Cr2NiAg6Sb2S12 (#5)
functional: ML-r2SCAN meta-GGA
c-axis electron effective mass: 3.3 mₑ

Na2Si3O7 (#15)
functional: ML-r2SCAN meta-GGA
c-axis electron effective mass: 0.48 mₑ

CsK2LiS2 (Pnnm)
functional: ML-r2SCAN+rVV10
c-axis electron effective mass: 0.37 mₑ

BaIn2MnTe4 (#63)
functional: ML-r2SCAN+rVV10
c-axis electron effective mass: 1.14 mₑ

FrNi8Ag7F24 (R-3)
functional: ML-r2SCAN meta-GGA
c-axis electron effective mass: 0.55 mₑ

AcCrO3 (#62)
functional: ML-r2SCAN+U
c-axis electron effective mass: 1.25 mₑ

Rb2Se5 (#19)
functional: ML-r2SCAN+rVV10
c-axis electron effective mass: 1.03 mₑ

Tl3Ga2Cl9 (P321)
functional: ML-r2SCAN+rVV10
c-axis electron effective mass: 0.98 mₑ

Na10O3Br4 (#139)
functional: ML-r2SCAN+rVV10
c-axis electron effective mass: 0.39 mₑ

Ca2HgSbP (Cmc21)
functional: ML-r2SCAN+rVV10
c-axis electron effective mass: 0.31 mₑ

GaSeCl (P3m1)
functional: ML-r2SCAN+rVV10
c-axis electron effective mass: 0.49 mₑ

CaPuO3 (#62)
functional: ML-r2SCAN meta-GGA
c-axis electron effective mass: 3.7 mₑ

CdIn4Sb4Te (#160)
functional: ML-r2SCAN+rVV10
c-axis electron effective mass: 0.051 mₑ

BiPb2CeCl6 (#148)
functional: ML-r2SCAN+rVV10
c-axis electron effective mass: 2.22 mₑ

TlAgSr2Br6 (#146)
functional: ML-r2SCAN+rVV10
c-axis electron effective mass: 0.53 mₑ

Sr3InN3 (P63/m)
functional: ML-r2SCAN meta-GGA
c-axis electron effective mass: 0.234 mₑ